Properties predicted by machine learning for real and hypothetical materials (not simulated directly)

Within ML-r²SCAN, a neutral missing zirconium atom in tetragonal copper zirconium sulfide Cu$_4$ZrS$_4$ [I$\bar{4}$2m] (Zr-rich) is found to have a formation enthalpy of 6.0 eV.

A neutral As vacancy in Hf6N4As [Cmcm] (As-rich) was studied in ML-r²SCAN, where its formation enthalpy equals 2.9 eV.

Within ML-r²SCAN, a neutral missing oxygen atom in orthorhombic KAlWO$_4$·H$_2$O [Pbca] (O-rich) is found to have a formation enthalpy of 5.0 eV.

Within ML-r²SCAN, a neutral Ti vacancy in Cu2TiTe3 [C2/m] (Ti-rich) is found to have a formation enthalpy of 3.5 eV.

Within ML-r²SCAN, a neutral missing arsenic atom in monoclinic rhenium gallium arsenide ReGa$_{26}$As$_{27}$ [P2$_1$] (As-rich) is found to have a formation enthalpy of 2.6 eV.

Within ML-r²SCAN, a neutral missing oxygen atom in orthorhombic calcium iron oxide Ca$_2$FeO$_3$ [Immm] (O-rich) is found to have a formation enthalpy of 5.5 eV.

A neutral Co vacancy in FeCo3Ni4 [P4/mmm] (Co-rich) was studied in ML-r²SCAN, where its formation enthalpy equals 1.7 eV.

Within ML-r2SCAN+rVV10, a neutral missing barium atom in cubic thallium barium selenide Tl$_2$BaSe$_4$ [Fd$\bar{3}$m] (Ba-rich) is found to have a formation enthalpy of 6.2 eV.

A neutral missing arsenic atom in monoclinic hafnium zirconium arsenide Hf$_5$ZrAs$_6$ [C2/m] (As-rich) was studied in ML-r²SCAN, where its formation enthalpy equals 3.3 eV.

Within ML-r²SCAN, a neutral missing nitrogen atom in monoclinic samarium tantalum nitride Sm$_3$TaN$_4$ [C2/c] (N-rich) is found to have a formation enthalpy of 3.7 eV.

Within ML-r2SCAN+D4, a neutral missing sulfur atom in hexagonal vanadium monosulfide [P6$_3$/m] (S-rich) is found to have a formation enthalpy of 4.2 eV.

A neutral missing tungsten atom in hexagonal tungsten diboride [P6/mmm] (W-rich) was studied in ML-r²SCAN, where its formation enthalpy equals -0.6 eV.

Within ML-r2SCAN+U, a neutral missing antimony atom in monoclinic MnCoSb$_2$O$_7$ [Pm] (Sb-rich) is found to have a formation enthalpy of 5.0 eV.

A neutral O vacancy in C12H10Cl2N2O2 [P-1] (O-rich) was studied in ML-r²SCAN, where its formation enthalpy equals 2.6 eV.

A neutral missing copper atom in orthorhombic silver copper tungsten telluride AgCuWTe$_4$ [I222] (Cu-rich) was studied in ML-r2SCAN+rVV10, where its formation enthalpy equals 1.1 eV.

A neutral missing oxygen atom in orthorhombic bismuth yttrium oxide BiYO$_3$ [Ibca] (O-rich) was studied in ML-HSE, where its formation enthalpy equals 4.0 eV.